Calculated results with some random noise added

{"compound": "Si", "system": "Pt_Si–Ga_Si", "method": "approximate HSE06 hybrid DFT", "binding energy (positive if they attract) (between neutral defects) [eV]": 1.48}
{"compound": "hexagonal La2O3", "space_group": "P-3m1, No. 164", "system": "V_O–V_O", "method": "approximate HSE06 hybrid DFT", "binding energy (positive if they attract) (v_O(+1) + v_O(+1) → v_O–v_O(+2)) [eV]": -0.05}
{"compound": "monoclinic HfO2", "space_group": "P21/c", "system": "vacancy of Hf next to interstitial H", "method": "approximate HSE06 hybrid DFT", "remark": "the host may rearrange around v_Hf(-2)", "binding energy (positive if they attract) (v_Hf(-2) + H_i(+1) → v_Hf–H_i(-1)) [eV]": 2.11}
{"compound": "orthorhombic YF3", "system": "Br_i migration, +1 charge state", "method": "approximate r2SCAN meta-GGA", "migration barrier (along [0 1 0]) [eV]": 0.94}
{"compound": "beta-Ga2O3", "space_group": "C2/m", "system": "Al on Ga's site next to Mg on Ga's site", "method": "approximate HSE06 hybrid DFT", "binding energy (positive if they attract) (Al_Ga(0) + Mg_Ga(-1) → Al_Ga–Mg_Ga(-1)) [eV]": 0.04}
{"compound": "monoclinic ZrO2", "space_group": "P2_1/c, No. 14", "system": "H_i–C_O", "method": "approximate HSE06 hybrid DFT", "binding energy (positive if they attract) (C_O(0) + H_i(+1) → C_O–H_i(+1)) [eV]": 1.47}
{"compound": "GaN", "system": "Zn_Ga–Sc_Ga", "method": "approximate HSE06 hybrid DFT", "binding energy (positive if they attract) (Sc_Ga(0) + Zn_Ga(-1) → Sc_Ga–Zn_Ga(-1)) [eV]": -0.31}
{"compound": "wurtzite AlN", "space_group": "P63mc", "system": "Ti on Al's site", "method": "approximate HSE06 hybrid DFT", "transition level above valence band (0/-1) [eV]": 5.38}
{"compound": "ZnSe", "system": "H_i–H_i", "method": "approximate HSE06 hybrid DFT", "binding energy (positive if they attract) (Fermi level at mid-gap) [eV]": 1.78}
{"compound": "diamond (C)", "system": "O_C–O_C", "method": "approximate HSE06 hybrid DFT", "binding energy (positive if they attract) (O_C(0) + O_C(+1) → O_C–O_C(+1)) [eV]": 4.8}
{"compound": "InGaZnO4", "space_group": "P2/m", "system": "Sn on In's site next to a vacancy of O, an ordered alloy", "method": "approximate HSE06 hybrid DFT", "binding energy (positive if they attract) (Fermi level at the valence band's top) [eV]": -0.91}
{"compound": "bixbyite In2O3", "system": "point defect Zn_In", "method": "approximate HSE06 hybrid DFT", "transition level above valence band (0/-1) [eV]": -0.23}
{"compound": "AlAs", "system": "F_i migration, -1 charge state", "method": "approximate r2SCAN meta-GGA", "migration barrier (in all three dimensions) [eV]": 1.39}
{"compound": "theta-Al2O3", "system": "H_i–V_Al", "method": "approximate HSE06 hybrid DFT", "binding energy (positive if they attract) (between neutral defects) [eV]": 5.96}
{"compound": "SiC", "space_group": "P63mc", "system": "B migration by the vacancy mechanism, 4H, on C's site, paired with a vacancy of C, charge -1", "method": "approximate r2SCAN meta-GGA", "migration barrier (within the (0 0 1) plane) [eV]": 4.05}
{"compound": "β-Si3N4", "space_group": "P6_3/m, No. 176", "system": "C_Si–B_Si", "method": "approximate HSE06 hybrid DFT", "transition level above valence band (+1/0) [eV]": 0.67}
{"compound": "MgO", "space_group": "Fm-3m", "system": "Ga on Mg's site next to Ti on Mg's site", "method": "approximate HSE06 hybrid DFT", "binding energy (positive if they attract) (Ga_Mg(-1) + Ti_Mg(0) → Ga_Mg–Ti_Mg(-1)) [eV]": -0.07}
{"compound": "α-quartz SiO2", "space_group": "P3_221, No. 154", "system": "O_i–Hf_Si", "method": "approximate HSE06 hybrid DFT", "remark": "Hf_Si–O_i(+1) is lower with its parts further apart", "binding energy (positive if they attract) (Hf_Si(0) + O_i(+1) → Hf_Si–O_i(+1)) [eV]": 0.63}
{"compound": "BN", "space_group": "P63/mmc", "system": "Ge migration by the interstitial mechanism, hexagonal, charge +2", "method": "approximate r2SCAN meta-GGA", "migration barrier (within the (0 0 1) plane) [eV]": 0.61}
{"compound": "zincblende Si0.5Ge0.5", "system": "F_i–B_Si, an ordered alloy", "method": "approximate HSE06 hybrid DFT", "remark": "B_Si–F_i(0) can rearrange into a lower defect; B_Si–F_i can rearrange into a lower defect; B_Si(-1) can rearrange into a lower defect; F_i(+1) can rearrange into a lower defect; F_i can rearrange into a lower defect", "binding energy (positive if they attract) (B_Si(-1) + F_i(+1) → B_Si–F_i(0)) [eV]": 0.4}
{"compound": "zincblende ZnS", "system": "Cr_i migration, +1 charge state, unpaired electrons: 5", "method": "approximate r2SCAN meta-GGA", "migration barrier (in all three dimensions) [eV]": 0.56}
{"compound": "CuAu-I ordered InGaAs2", "space_group": "P-4m2", "system": "Si on Ga's site next to a vacancy of Ga, an ordered alloy", "method": "approximate HSE06 hybrid DFT", "remark": "Si_Ga–v_Ga(-2) can rearrange into a lower defect; Si_Ga–v_Ga can rearrange into a lower defect", "transition level above valence band (-1/-2) [eV]": 0.5}
{"compound": "HfZrO4", "space_group": "Pc", "system": "Sc on Hf's site next to Ta on Hf's site, an ordered alloy", "method": "approximate HSE06 hybrid DFT", "binding energy (positive if they attract) (between neutral defects) [eV]": 4.07}
{"compound": "ZnO", "system": "Li_i migration, +1 charge state", "method": "approximate r2SCAN meta-GGA", "migration barrier (along [0 0 1]) [eV]": 0.48}
{"compound": "α-SnO", "space_group": "P4/nmm, No. 129", "system": "N_O–Ga_Sn", "method": "approximate HSE06 hybrid DFT", "transition level below conduction band (0/-2) [eV]": -0.39}
{"compound": "zircon-type ZrSiO4", "system": "V_O-mediated C_O diffusion, -2 charge state", "method": "approximate r2SCAN meta-GGA", "migration barrier (in all three dimensions) [eV]": 4.65}
{"compound": "Ge", "system": "S_Ge–Bi_Ge", "method": "approximate HSE06 hybrid DFT", "binding energy (positive if they attract) (Bi_Ge(+1) + S_Ge(0) + 2 e⁻ → Bi_Ge–S_Ge(-1)) [eV]": 1.55}
{"compound": "α-quartz GeO2", "space_group": "P3_121, No. 152", "system": "point defect Al_Ge", "method": "approximate HSE06 hybrid DFT", "transition level above valence band (0/-1) [eV]": 1.52}
{"compound": "cubic BAs", "space_group": "F-43m, No. 216", "system": "V_As–C_As", "method": "approximate HSE06 hybrid DFT", "remark": "C_As–v_As(-1) can rearrange into a lower defect; C_As–v_As(-2) can rearrange into a lower defect; at or just beyond a band edge in HSE06", "transition level above valence band (-1/-2) [eV]": 2.19}
{"compound": "zinc-blende GaAs", "space_group": "F-43m", "system": "Be on Ga's site next to Zn on Ga's site", "method": "approximate HSE06 hybrid DFT", "binding energy (positive if they attract) (between neutral defects) [eV]": -0.4}
{"compound": "bulk 2H-WS2", "system": "Na_i migration, +1 charge state", "method": "approximate HSE06 hybrid DFT", "remark": "r2SCAN's barrier changed by -0.16 eV from the smaller supercell to the larger, so it may not be converged in the cell's size", "migration barrier (within the (0 0 1) plane) [eV]": 0.84}
{"compound": "orthorhombic Si2N2O", "space_group": "Cmc2_1, No. 36", "system": "C_N–B_Si", "method": "approximate HSE06 hybrid DFT", "remark": "B_Si–C_N can rearrange into a lower defect", "binding energy (positive if they attract) (B_Si(-1) + C_N(-1) → B_Si–C_N(-2)) [eV]": -1.51}